{"formula": "PbBiF₇", "sg": "P2₁", "xc": "ML-G0W0 with spin-orbit coupling", "predicted band gap [eV]": 4.2}
{"formula": "NbNi₂Pd₃", "sg": "Cmmm", "xc": "ML-HSE06", "predicted band gap [eV]": 0.0}
{"formula": "ScPaS₃", "sg": "Cmcm", "xc": "ML-HSE06", "predicted band gap [eV]": 0.0}
{"formula": "ordered Sc₀.₁₂₅Ga₀.₈₇₅N", "sg": "Cm", "xc": "ML-GW (G0W0 from r²SCAN)", "predicted band gap [eV]": 3.6}
{"formula": "GaSi₇C₇N", "sg": "R3m", "xc": "ML-HSE06", "predicted band gap [eV]": 2.5}
{"formula": "BaAl₂SnSi", "sg": "P3m1", "xc": "ML-HSE06", "predicted band gap [eV]": 0.0}
{"formula": "NaLiCeS3", "sg": "P21/m", "xc": "ML-HSE06", "predicted band gap [eV]": 2.1}
{"formula": "In₃Ge₁₀P₃", "sg": "Pmm2", "xc": "ML-HSE06", "predicted band gap [eV]": 0.5}
{"formula": "Ca4Co3O10", "sg": "P21/c", "xc": "ML-HSE06", "predicted band gap [eV]": 1.8}
{"formula": "Ba₆GeO₈", "sg": "P6₃mc", "xc": "ML-HSE06", "predicted band gap [eV]": 3.2}
{"formula": "Rb₃Bi₆O₁₀Cl", "sg": "R3m", "xc": "ML-HSE06", "predicted band gap [eV]": 3.0}
{"formula": "Ag₈InCr₆TcF₃₂", "sg": "P1̄", "xc": "ML-HSE06", "predicted band gap [eV]": 2.6}
{"formula": "Rb₂AlF₅", "sg": "P4/mmm", "xc": "ML-HSE06", "predicted band gap [eV]": 8.4}
{"formula": "ScSbS₃", "sg": "P2₁/m", "xc": "ML-HSE06", "predicted band gap [eV]": 1.3}
{"formula": "TlSc₇Ge₈O₂₈", "sg": "P1", "xc": "an ML model of an optimally tuned hybrid with spin-orbit coupling", "predicted band gap [eV]": 5.6}
{"formula": "Sc3ZnGa3B2As2O18", "sg": "P21", "xc": "ML-HSE06", "predicted band gap [eV]": 5.0}
{"formula": "Fr₂PtP₂", "sg": "Cmcm", "xc": "ML-G0W0 with spin-orbit coupling", "predicted band gap [eV]": 1.6}
{"formula": "Rb₅Na₃Li₂Ta₁₀O₃₀", "sg": "P2/m", "xc": "ML-HSE06", "predicted band gap [eV]": 3.8}
{"formula": "Ba₂TlTaO₆", "sg": "Fm3̄m", "xc": "ML-HSE06", "predicted band gap [eV]": 4.1}
{"formula": "K₃Ta₃W₁₃S₃₂", "sg": "P6̄", "xc": "ML-DD-r²SCANH with spin-orbit coupling", "predicted band gap [eV]": 2.2}
{"formula": "Hg8Zn7PdO16", "sg": "C2/m", "xc": "ML-HSE06", "predicted band gap [eV]": 1.7}
{"formula": "NaWCeO₃(PO₄)₂", "sg": "Cm", "xc": "ML-HSE06", "predicted band gap [eV]": 2.7}
{"formula": "Cs₆TiNi₆F₂₂", "sg": "P4bm", "xc": "ML-HSE06", "predicted band gap [eV]": 5.2}
{"formula": "Cs₂AlTlGa₂Te₆", "sg": "P1̄", "xc": "ML-DD-r²SCANH with spin-orbit coupling", "predicted band gap [eV]": 2.5}
{"formula": "BaZn3Si2", "sg": "Fmm2", "xc": "ML-HSE06", "predicted band gap [eV]": 0.0}
{"formula": "LaMgGeBr", "sg": "R3̄m", "xc": "ML-HSE06", "predicted band gap [eV]": 1.3}
{"formula": "YTl₃In₂S₉", "sg": "P2₁2₁2₁", "xc": "ML-HSEsol", "predicted band gap [eV]": 1.6}
{"formula": "MgTa₄Mn₄ZnInS₁₆", "sg": "I4̄m2", "xc": "ML-HSE06+D3", "predicted band gap [eV]": 0.3}
{"formula": "Fr₄Mn₂Zn₂Ge₂Te₁₁", "sg": "C2", "xc": "ML-HSE06", "predicted band gap [eV]": 0.4}
{"formula": "NaGdP₂O₇", "sg": "P2₁", "xc": "ML-HSE06", "predicted band gap [eV]": 7.2}
{"formula": "Cs8Cd9HgTe14", "sg": "F-43m", "xc": "ML-HSE06+D3", "predicted band gap [eV]": 1.8}
{"formula": "LaSc2N3", "sg": "P1", "xc": "ML-HSE06", "predicted band gap [eV]": 1.3}